Estimated by a model fitted to DFT

Formula, Functional, Remark, Interfacial work of separation [J/m^2]
hexagonal SrAgP (0001) covered by cubic ErMg (111), surrogate r2SCAN+rVV10, this method failed a lab check: work of separation, 2.2
rhombohedral CsGeI3 (11-20) covered by rhombohedral B6P (10-11), surrogate r2SCAN+rVV10, -, 1.4
I4/mmm Sm2O2Te(101) on R-3m MgAl2Se4(0001), surrogate r2SCAN+rVV10, -, 0.4
monoclinic ZrTe3 (001) covered by cubic NbO (100), surrogate r2SCAN+rVV10, -, 1.9
tetragonal CaO2 (001) covered by orthorhombic BaBr2 (100), surrogate r2SCAN+rVV10, -, 0.3
tetragonal BaTiO3 (110) covered by orthorhombic BaAu2P4 (001), surrogate r2SCAN+rVV10, -, 0.8
orthorhombic FeP2 (010) covered by monoclinic Cu6Sn5 (001), surrogate r2SCAN+rVV10, this method failed a lab check: work of separation, 1.7
orthorhombic Fe3Al2Si4 (010) covered by hexagonal MnBi (10-10), surrogate r2SCAN+rVV10, -, 1.7
P4/mmm TiAlN2(001) [rock salt (100)] on Im-3m K(100), surrogate r2SCAN+rVV10, -, 0.4
cubic Mo3Ge (100) covered by orthorhombic CoB (001), surrogate r2SCAN+rVV10, -, 4.9
orthorhombic AlGaN2 (100) [wurtzite (11-20)] covered by cubic Yb (100), surrogate r2SCAN+rVV10, this method failed a lab check: work of separation, 2.2
cubic BaSe (100) covered by cubic Al (110), surrogate r2SCAN+rVV10, this method failed a lab check: work of separation, 0.5
orthorhombic BaCu2S2 (101) covered by orthorhombic BaH2 (001), surrogate r2SCAN+rVV10, -, 1
cubic Mo3Ge (100) covered by hexagonal Hf (0001), surrogate r2SCAN+rVV10, -, 4.4
P-3m1 Sb2Te(0001) on Cmc21 Ag5SbS4(010), surrogate r2SCAN+rVV10, this method failed a lab check: work of separation, 0.3
P4/mbm Ta3B2(111) on C2/m MgMoO4(110), surrogate r2SCAN+rVV10, this method failed a lab check: work of separation, 1.9